- Os(0001) on MoSi2(101) (molybdenum disilicide structure): ML-r2SCAN+rVV10 (remark: this method failed a lab check) work of adhesion (at most twice the metal's surface energy) 4.6 J/m²
- Ca(001) on TaSi2(11−21) (C40 structure): ML-r2SCAN+rVV10 (remark: this method failed a lab check) work of adhesion (at most twice the metal's surface energy) 1.1 J/m²
- interface between scandium(0001) and V-ended vanadium aluminum carbide (0001) (211 MAX structure): ML-r2SCAN+rVV10 (remark: this method failed a lab check) work of adhesion (at most twice the metal's surface energy) 3.1 J/m²
- Fe(110) on RuB2(110) (ruthenium diboride structure): ML-r2SCAN+rVV10 (remark: this method failed a lab check) work of adhesion (at most twice the metal's surface energy) 4.7 J/m²